Approximate values from a learned model for real and hypothetical materials.

- cubic YN(100) with a cubic Laves phase MgCu2(111) overlayer: ML-r2SCAN+rVV10 interfacial dipole shift 1.64 eV